Rough figures, taken from calculations and perturbed at random

Compound; Symmetry; Case; Functional; Remark; Result
diamond-cubic germanium; Fd3̄m; complex formed by a substitutional Ga dopant and a substitutional Sn dopant; approximate HSE06; -; pairing energy (positive = bound) for neutral pair from neutral constituents -0.64 eV
zinc-blende gallium antimonide; -; complex formed by a vacant Ga site and a vacant Sb site; approximate HSE06; v_Sb can rearrange into a lower defect; pairing energy (positive = bound) for Fermi level in the middle of the gap 1.66 eV
YOF; R-3m; Ni migration by the interstitial mechanism, rhombohedral, charge 0; approximate HSE06; -; migration energy barrier Em parallel to the (0 0 1) plane 0.94 eV
α-quartz silica; P3₂21; complex formed by a S dopant on an O site and the K interstitial; approximate HSE06; "S_O–K_i(+2) is lower with its parts further apart; S_O–K_i(+1) is lower with its parts further apart"; charge-state transition level (2+/+) referenced to the VBM 0.45 eV
disilicon dinitride oxide; Cmc2₁; Liᵢ diffusion, orthorhombic, singly positive; approximate HSE06; -; migration barrier Em in the [0 0 1] direction 0.08 eV
silicon-I; -; complex formed by a substitutional Au dopant and the Li interstitial; approximate HSE06; -; pairing energy (positive = bound) for Au_Si′ + Liᵢ• + e⁻ -> (Au_Si–Liᵢ)′ 1.6 eV
molybdenite (molybdenum disulfide); P6₃/mmc; complex formed by a Nb dopant on a Mo site and the H interstitial; approximate HSE06; -; pairing energy (positive = bound) for neutral pair from neutral constituents 1.35 eV
calcium fluoride; Fm3̄m; complex formed by an Y dopant on a Ca site and a vacant F site; approximate HSE06; -; pairing energy (positive = bound) for neutral pair from neutral constituents 0.75 eV
hexagonal lanthanum oxide; -; complex formed by a vacant La site and the H interstitial; approximate HSE06; -; charge-state transition level (2-/4-) referenced to the VBM 4.2 eV
α-alumina; R3̄c; Be dopant on an Al site; approximate HSE06; -; charge-state transition level (0/-) referenced to the VBM 1.21 eV
4H-silicon carbide; -; complex formed by a Be dopant on a Si site and a P dopant on a C site; approximate HSE06; -; charge-state transition level (+/0) referenced to the VBM -0.09 eV
h-boron nitride; -; complex formed by an Al dopant on a B site and an Al dopant on a B site; approximate HSE06; Al_B–Al_B(0) has rearranged away from the named sites; pairing energy (positive = bound) for neutral pair from neutral constituents 0.17 eV
Mo; Im-3m; F migration by the interstitial mechanism, bcc; approximate r2SCAN; -; barrier to long-range migration in three dimensions 0.76 eV
wurtzite zinc oxide; -; complex formed by an Ag dopant on a Zn site and a Sn dopant on a Zn site; approximate HSE06; -; pairing energy (positive = bound) for Fermi level at the conduction band minimum 0.91 eV
monoclinic ZrO2; P21/c; Sr on Zr's site next to Ti on Zr's site; approximate HSE06; the host may rearrange around Sr_Zr–Ti_Zr(0); charge-state transition level (0/2-) under the CBM 3.74 eV
rutile GeO2; P42/mnm; N on O's site next to N on O's site; approximate HSE06; -; pairing energy (positive = bound) for neutral pair from neutral constituents -0.07 eV
zinc-blende gallium phosphide; -; complex formed by an O dopant on a P site and a Zn dopant on a Ga site; approximate HSE06; -; pairing energy (positive = bound) for neutral pair from neutral constituents 2.46 eV
rhombohedral perovskite lanthanum aluminate; -; complex formed by a F dopant on an O site and a N dopant on an O site; approximate HSE06; -; pairing energy (positive = bound) for F_O• + N_O•••• -> (F_O–N_O)••••• -0.31 eV
TiO2; I41/amd; Br migration by the interstitial mechanism, anatase, charge +1; approximate r2SCAN; -; barrier to long-range migration in three dimensions 1.17 eV
cubic Y2O3; Ia-3; interstitial O next to interstitial O; approximate HSE06; -; pairing energy (positive = bound) for Oᵢ× + Oᵢ• -> (Oᵢ–Oᵢ)• 0.55 eV
m-hafnium oxide; -; complex formed by a Ca dopant on a Hf site and a Sc dopant on a Hf site; approximate HSE06; -; pairing energy (positive = bound) for Ca_Hf′′ + Sc_Hf′ -> (Ca_Hf–Sc_Hf)′′′ -0.39 eV
zinc-blende SiGe; F-43m; P on Si's site next to P on Si's site, an ordered alloy; approximate HSE06; "P_Si–P_Si can rearrange into a lower defect; P_Si(+1) can rearrange into a lower defect"; pairing energy (positive = bound) for P_Si• + P_Si• + e⁻ -> (P_Si–P_Si)• 0.13 eV
wurtzite gallium nitride; P6₃mc; complex formed by a Fe dopant on a Ga site and the F interstitial; approximate HSE06; "Fe_Ga–F_i can rearrange into a lower defect; F_i can rearrange into a lower defect"; pairing energy (positive = bound) for Fe_Ga× + Fᵢ× -> (Fe_Ga–Fᵢ)× 0.42 eV
ZnTe; F-43m; C migration by the interstitial mechanism, zinc-blende, charge 0; approximate r2SCAN; -; barrier to long-range migration in three dimensions 1.1 eV
InGaZnO4; P2/m; vacancy of In next to a vacancy of O, an ordered alloy; approximate HSE06; -; pairing energy (positive = bound) for Va_In′′ + Va_O•• -> (Va_In–Va_O)× 2.08 eV
C; Fd-3m; Al on C's site next to As on C's site; approximate HSE06; -; pairing energy (positive = bound) for neutral pair from neutral constituents 3.58 eV
zinc-blende CdTe; F-43m; vacancy of Cd next to interstitial H; approximate HSE06; -; pairing energy (positive = bound) for Fermi level at the valence band maximum 0.55 eV
beryllium oxide; P6₃mc; Naᵢ diffusion, wurtzite, singly positive; approximate HSE06; -; migration energy barrier Em parallel to the (0 0 1) plane 0.53 eV
β-gallium oxide; -; complex formed by a N dopant on an O site and a Ti dopant on a Ga site; approximate HSE06; -; pairing energy (positive = bound) for N_O• + Ti_Ga• -> (N_O–Ti_Ga)•• -0.76 eV
zirconium silicate; I4₁/amd; Pdᵢ diffusion, zircon-type, net charge 0; approximate r2SCAN; -; migration barrier Em in the [0 0 1] direction 0.46 eV
indium phosphide; F4̄3m; Mgᵢ diffusion, zinc-blende, doubly positive; approximate HSE06; -; barrier to long-range migration in three dimensions 0.88 eV
β-Si3N4; P63/m; Hf on Si's site next to a vacancy of N; approximate HSE06; -; charge-state transition level (2-/3-) under the CBM 0.3 eV